# Learned estimates of DFT results for possibly hypothetical materials

tetragonal Mg2GaAs4N3 (P4/nmm) | ML-r²SCAN | reflectivity for light of wavelength 633 nm: 38.8 %
orthorhombic La2BaAs (Cmcm) | ML-r²SCAN | reflectivity for light of wavelength 633 nm: 42.6 %
orthorhombic Ti3NbAu2In2Al (Amm2) | ML-r²SCAN | reflectivity for light of wavelength 633 nm: 53.8 %
hexagonal Sc4CuS2 (P6_3/mmc) | ML-r²SCAN | reflectivity for light of wavelength 633 nm: 46.2 %
hexagonal HoGa2 (P6/mmm) | ML-r²SCAN | reflectivity for light of wavelength 633 nm: 48.4 %
tetragonal Pd2CuGeS4 (I-4) | ML-r2SCAN+rVV10 | reflectivity for light of wavelength 633 nm: 27.5 %
ScTiFeRh (F-43m) | ML-r²SCAN | reflectivity for light of wavelength 633 nm: 54.8 %
orthorhombic Hf2ZrAlN (Cmcm) | ML-r²SCAN | reflectivity for light of wavelength 633 nm: 47.9 %
orthorhombic Au6IrAg5 (Cmmm) | ML-r²SCAN | reflectivity for light of wavelength 633 nm: 71.3 %
cubic YCu6O8Br (Fm-3m) | ML-r²SCAN | reflectivity for light of wavelength 633 nm: 27.5 %
tetragonal Zr5Cu4Ni9Pt14Rh2 (P4/mmm) | ML-r²SCAN | reflectivity for light of wavelength 633 nm: 60.0 %
tetragonal ordered Zr0.5Ti0.5As (P4/mmm) | ML-r²SCAN | reflectivity for light of wavelength 633 nm: 43.0 %
cubic In5Sr6 (Fm-3m) | ML-r2SCAN+rVV10 | reflectivity for light of wavelength 633 nm: 61.5 %
rhombohedral Ba2PtAl (R3m) | ML-r2SCAN+rVV10 | reflectivity for light of wavelength 633 nm: 58.7 %
trigonal Ca6MgAl3Ni8Sn3 (P-3m1) | ML-r²SCAN | reflectivity for light of wavelength 633 nm: 53.9 %
trigonal MgTi4Mn4AlN4 (P3m1) | ML-r²SCAN | reflectivity for light of wavelength 633 nm: 52.6 %
cubic SrMoNi (Pm-3m) | ML-r²SCAN | reflectivity for light of wavelength 633 nm: 53.4 %
monoclinic Hf2AsSe6 (C2/m) | ML-r2SCAN+rVV10 | reflectivity for light of wavelength 633 nm: 33.1 %
trigonal HfTi2Te6 (P-31m) | ML-r2SCAN+rVV10 | reflectivity for light of wavelength 633 nm: 35.7 %
tetragonal Ba2AuGa3Sn4 (P-4m2) | ML-r²SCAN | reflectivity for light of wavelength 633 nm: 59.0 %
cubic Mg2IrAu (Fm-3m) | ML-r²SCAN | reflectivity for light of wavelength 633 nm: 69.1 %
La6Hf2Ti3 (P3m1) | ML-r²SCAN | reflectivity for light of wavelength 633 nm: 66.1 %
Sr7Sc35NiMo7W28 (P4/mmm) | ML-r²SCAN | reflectivity for light of wavelength 633 nm: 53.5 %
tetragonal La2V3Ga4Pt5Rh2 (P-4m2) | ML-r²SCAN | reflectivity for light of wavelength 633 nm: 55.2 %
monoclinic In3Ga2As2 (C2/m) | ML-r2SCAN+rVV10 | reflectivity for light of wavelength 633 nm: 59.8 %
monoclinic ordered LaGa1.5In0.5 (Cm) | ML-r²SCAN | reflectivity for light of wavelength 633 nm: 52.7 %
tetragonal BaBiO4 (I4_1md) | ML-r²SCAN | reflectivity for light of wavelength 633 nm: 14.5 %
tetragonal Ba2Pd4GeSb3 (P-4m2) | ML-r²SCAN | reflectivity for light of wavelength 633 nm: 59.6 %
monoclinic HfNb6Al2 (C2/m) | ML-r²SCAN | reflectivity for light of wavelength 633 nm: 60.5 %
SrAg5Si2 (Immm) | ML-r²SCAN | reflectivity for light of wavelength 633 nm: 57.6 %
orthorhombic Y2Rh3In3 (Pmmm) | ML-r²SCAN | reflectivity for light of wavelength 633 nm: 53.6 %
Y3PdGa3Si2 (P-62m) | ML-r²SCAN | reflectivity for light of wavelength 633 nm: 52.4 %